Estimates, from a fitted model

Columns: ML-estimated band-gap energy [eV]; ML-estimated compression modulus [GPa]; ML-estimated rigidity modulus [GPa]
Bi₃.₉Ga₀.₁BrN₃O₄ is 1.9 60 29.0
I41cd Ce7.2Tb0.8Sb2S15 is 1.9 61 29.1
AlBCdNiO5 is 3.5 170 72
Dy4Te3S3.92Se0.08 is 1.4 56 24.7
SnH₅CI₀.₄Br₂.₆N₂ is 2.3 11 5.7
BaSc₂S₄ is 2.4 71 37.8
LiCd₀.₂₅Hg₀.₇₅IS (Pmma, orthorhombic) is 2.6 25 9.7
NiW₀.₉₈Mo₀.₀₂O₄ is 2.8 180 72